Values estimated by a neural network for real and hypothetical materials:

Within ML-r²SCAN+U, the Mg$_2$NiO$_6$W (010) surface (P2$_1$/c, #14) is found to have an occupied surface-state level above the bulk VBM of 0.216 eV. the Ca$_2$F$_8$Sn (010) surface (C2/m, #12) was studied in ML-DFT-r2SCAN, where its occupied surface-state level above the bulk VBM equals 0.400 eV. The (010) surface of MgRuO3 (Cmcm) was studied in ML-DFT-r2SCAN, where its occupied surface-state level above the bulk VBM equals 0.295 eV. Within ML-DFT-r2SCAN, the F$_8$K$_3$Ti (111) surface (Cmcm, #63) is found to have an occupied surface-state level above the bulk VBM of 0.241 eV. Within ML-DFT-r2SCAN, the (010) surface of Ca2P2O7 (P21/c) is found to have an occupied surface-state level above the bulk VBM of 0.328 eV. Within ML-DFT-r2SCAN, the As$_2$Ba$_3$O$_8$ (010) surface (P2$_1$/c, #14) is found to have an occupied surface-state level above the bulk VBM of 0.254 eV. Within ML-DFT-r2SCAN, the B$_2$O$_6$SiSr (-121) surface (P1, #1) is found to have an occupied surface-state level above the bulk VBM of 0.77 eV. Within ML-r²SCAN+U, the (001) surface of Rb2MnF4 (I4/mmm) is found to have an occupied surface-state level above the bulk VBM of 0.123 eV.